Formula & Space group & Theory & Result \\
\hline
Al3GeIrPd7 & Pmmm & ML-r²SCAN, quasi-harmonic to first order & mean linear thermal expansion coefficient at 300 K from r2SCAN 11.5 ppm/°C \\
tungsten molybdenum oxide (W$_{11}$MoO$_{36}$) & Pmmm & ML-r²SCAN, quasi-harmonic to first order & mean linear thermal expansion coefficient at 300 K from r2SCAN 5.3 ppm/°C \\
LaScGe$_2$O$_7$ & P2$_1$/c & ML-DFT-r2SCAN & average linear thermal expansion coefficient at 300 K 4.7 ppm/°C \\
Ta4Si5As3 & P4mm & ML-r²SCAN, quasi-harmonic to first order & mean linear thermal expansion coefficient at 300 K from r2SCAN 7.5 ppm/°C \\
titanium phosphide (TiP$_2$) & P6/mmm & ML-DFT-r2SCAN & average linear thermal expansion coefficient at 300 K 9.9 ppm/°C \\
Nb$_6$Mo$_5$Al intermetallic & Immm & ML-r²SCAN, quasi-harmonic to first order & mean linear thermal expansion coefficient at 300 K from r2SCAN 6.2 ppm/°C \\
actinium indium oxide (Ac$_3$In$_5$O$_{12}$) & Ia$\bar{3}$d & ML-r²SCAN, quasi-harmonic to first order & mean linear thermal expansion coefficient at 300 K from r2SCAN 7.4 ppm/°C \\
C$_{19}$H$_{15}$BrO$_3$ & P$\bar{1}$ & ML-r²SCAN+rVV10, quasi-harmonic to first order & mean linear thermal expansion coefficient at 300 K from r2SCAN 21.2 ppm/°C \\